Neural-network predictions for known or invented materials

Formula & Space group & Method & Result \\
\hline
hexagonal ThPdAu & #187 & ML-r2SCAN+rVV10 & formation energy -0.79 eV/atom \\
tetragonal Ni₁₄ZnSi & #139 & ML-r2SCAN & plasma frequency 4.53 eV \\